Machine-learning estimates, not calculations

{"compound": "P-3m1 PtTe2(0001) on P21/m Ir4Si5(10-1)", "method": "ML-estimated r2SCAN+rVV10", "interface separation energy [J/m2]": 1.07}
{"compound": "I41/amd Sn(110) on P-3m1 ZrS2(0001)", "method": "ML-estimated r2SCAN+rVV10", "remark": "this method failed a lab check: work of separation", "interface separation energy [J/m2]": 0.43}